Estimated by a model fitted to DFT

Compound & Method & Remark & Work of separation [J/m²] \\
\hline
film of tetragonal BaTe$_{3}$(001) on cubic AlAs(100) & ML-predicted r2SCAN+rVV10 & - & 1.78 \\
Pm-3m ScPt(110) on Cmc21 Al4CO4(110) & ML-predicted r2SCAN+rVV10 & this method failed a lab check: work of separation & 1.47 \\
R-3m RbDyO2(10-14) on P-3m1 MgBr2(0001) & ML-predicted r2SCAN+rVV10 & - & 0.31 \\
Fm-3m PbS(100) on F-43m TiCoSb(100) & ML-predicted r2SCAN+rVV10 & - & 1.81 \\
Au(001) on RuB2(110) (ruthenium diboride structure) & ML-predicted r2SCAN+rVV10 & this method has passed no lab check, and failed one on pairs that react & 2.95 \\
film of antifluorite Ir$_{2}$P(110) on pyrite-type CuS$_{2}$(110) & ML-predicted r2SCAN+rVV10 & - & 2.35 \\
Ir(111)/Li$_{2}$O(110) interface & ML-predicted r2SCAN+rVV10 & this method failed a lab check: a work of adhesion's change between two substrates & 1.46 \\
film of body-centered tetragonal In(001) on tetragonal NbTe$_{4}$(110) & ML-predicted r2SCAN+rVV10 & - & 0.65 \\